Surrogate-model predictions

| Formula | Method | Remark | Ideal work of separation [J/m^2] |
|---|---|---|---|
| P-6m2 MoC(11-20) on Pmmn TaNi3(010) | ML-r2SCAN+rVV10 | - | 4.56 |
| film of TiB(101) on Ta2B(101) | ML-r2SCAN+rVV10 | - | 4.52 |
| Co(0001) on YAlO3(100) (orthorhombic perovskite structure) | ML-r2SCAN+rVV10 | this method failed a lab check: a work of adhesion's change between two substrates | 1.38 |
| film of Ir(111) on FeSn(0001) | ML-r2SCAN+rVV10 | - | 5.3 |